Machine-learning estimates, not calculations

Q: What does surrogate HSE06 give for Si-site La neighboring Si-site Y in β-trisilicon tetranitride (remark: shallow levels aren't counted)?
A: The transition level ε(2+/+) measured from the VBM is 0.03 eV.

Q: What does ML-HSE06 give for a Ce vacancy neighboring an interstitial Ni atom in ceria (cerium(IV) oxide) (remark: shallow levels aren't counted)?
A: The transition level ε(3-/4-) measured from the VBM is 3.29 eV.

Q: What does estimated HSE06 give for Zr-site La neighboring O-site S in monoclinic zirconium oxide (remark: shallow levels aren't counted)?
A: The transition level ε(+/-) measured from the VBM is 2.19 eV.

Q: What does surrogate HSE06 give for O-site Se neighboring the Al self-interstitial in θ-aluminium oxide (remark: shallow levels aren't counted)?
A: The transition level ε(+/-) measured from the VBM is 6.3 eV.

Task: estimate the ML-estimated HSE06 result for O-site As neighboring an interstitial N atom in bixbyite yttrium(III) oxide (remark: shallow levels aren't counted).
Answer: transition level ε(-/2-) measured from the VBM 3.62 eV

Task: estimate the ML-estimated HSE06 result for a vacancy of Ge next to interstitial C in diamond-cubic Ge (Fd-3m) (remark: shallow levels aren't counted).
Answer: transition level ε(0/-) measured from the VBM 0.32 eV

Q: What does ML-predicted HSE06 give for substitutional S neighboring an interstitial Co atom in cubic diamond (carbon) (remark: shallow levels aren't counted)?
A: The transition level ε(2+/+) measured from the VBM is 1.52 eV.

Q: What does surrogate HSE06 give for O-site N neighboring an interstitial Li atom in hafnium dioxide (Pca21) (remark: shallow levels aren't counted)?
A: The transition level ε(0/2-) measured from the VBM is 5.69 eV.

Q: What does surrogate HSE06 give for Cd on Zr's site next to Sr on Hf's site in HfZrO4 (Pc) (an ordered alloy) (remark: shallow levels aren't counted)?
A: The transition level ε(2+/+) measured from the VBM is 0.45 eV.

Task: estimate the ML-predicted HSE06 result for As on O's site next to C on O's site in wurtzite BeO (P63mc) (remark: shallow levels aren't counted).
Answer: transition level ε(+/0) measured from the VBM 3.54 eV

Q: What does ML-estimated HSE06 give for Ta on B's site next to Zr on B's site in h-BN (P63/mmc) (remark: shallow levels aren't counted)?
A: The transition level ε(-/2-) measured from the VBM is 5.43 eV.

Task: estimate the surrogate HSE06 result for C-site Ag neighboring an interstitial N atom in 3C-carborundum (F-43m) (remark: shallow levels aren't counted).
Answer: transition level ε(+/0) measured from the VBM 0.76 eV

Q: What does surrogate HSE06 give for Cd-site Ta neighboring an interstitial N atom in cadmium(II) telluride (remark: shallow levels aren't counted)?
A: The transition level ε(2+/+) measured from the VBM is 0.02 eV.

Q: What does surrogate HSE06 give for P-site C neighboring P-site Si in indium(III) phosphide (remark: shallow levels aren't counted)?
A: The transition level ε(2+/2-) measured from the VBM is 0.42 eV.

Q: What does surrogate HSE06 give for Hf-site Mo neighboring Si-site Na in hafnium orthosilicate (I41/amd) (remark: shallow levels aren't counted)?
A: The transition level ε(3+/2+) measured from the VBM is 0.22 eV.

Q: What does ML-predicted HSE06 give for Si-site Be neighboring an O vacancy in zircon-type ZrSiO4 (remark: shallow levels aren't counted)?
A: The transition level ε(0/2-) measured from the VBM is 4.87 eV.